ML-r2SCAN shifted to the HSE06 gap predicts that NpTe6O12 (R-3) has a refractive index at 589 nm (across c) of 2.2. ML-r2SCAN+rVV10 shifted to the HSE06 gap predicts that Cs2RbSb2Cl9 (P-3m1) has a refractive index at 589 nm (across c) of 2.1.